Learned estimates of DFT results for known or invented materials (not first-principles results):

With ML-r²SCAN+rVV10, we obtain for SSeTe4Ti3 (space group #1) an estimated VBM–CBM gap of 0.00 eV.
With ML-r²SCAN+U, we obtain for Fe3CuAgAuO6 (space group P-6m2) an estimated VBM–CBM gap of 0.58 eV.
Calculations on Bi6HfO16P2 (space group #5) with ML-r2SCAN meta-GGA yield an estimated VBM–CBM gap of 3.39 eV.
With ML-r²SCAN+U, we obtain for AuCu7GdO48Y23 (space group #8) an estimated VBM–CBM gap of 0.89 eV.
Calculations on TiCo2B4 (space group Immm) with ML-r2SCAN meta-GGA yield an estimated VBM–CBM gap of 0.00 eV.
With ML-r2SCAN meta-GGA, we obtain for BaPu7O14F8 (space group P63/mmc) an estimated VBM–CBM gap of 0.00 eV.
Calculations on Ag8Zn4In (space group C2/m) with ML-r2SCAN meta-GGA yield an estimated VBM–CBM gap of 0.00 eV.
Calculations on cesium silver oxide (Cs4AgO9) (space group #12) with ML-r2SCAN meta-GGA yield an estimated VBM–CBM gap of 0.11 eV.
With ML-r2SCAN meta-GGA, we obtain for intermetallic Zn30Fe10PdPt (space group #156) an estimated VBM–CBM gap of 0.00 eV.
With ML-r2SCAN meta-GGA, we obtain for intermetallic YPd3 (space group #139) an estimated VBM–CBM gap of 0.00 eV.
With ML-r²SCAN+rVV10, we obtain for InS12Se9Si9W (space group #143) an estimated VBM–CBM gap of 0.93 eV.
Calculations on rubidium titanium fluoride (RbTi3F4) (space group #194) with ML-r2SCAN meta-GGA yield an estimated VBM–CBM gap of 0.00 eV.